Estimated by a model fitted to DFT

formula & functional & remark & work of separation per unit area [J m⁻²] \\
\hline
Mn2Au (001)/CdCN2 (01-12) junction & surrogate r2SCAN+rVV10 & this method failed a lab check: work of separation & 1.19 \\
La2O2S (01-11)/SrTiO3 (100) junction & surrogate r2SCAN+rVV10 & - & 1.45 \\
ZrRu (110)/Pd3S (001) junction & surrogate r2SCAN+rVV10 & - & 3.3 \\
Cd (0001)/K2SnCl6 (111) junction & surrogate r2SCAN+rVV10 & this method failed a lab check: work of separation & 0.28 \\